Machine-learning estimates, not calculations

1. Fm-3m RbBr(110) on Pnma BaCl2(100): ML-estimated r2SCAN+rVV10 ideal work of separation 0.32 J/m^2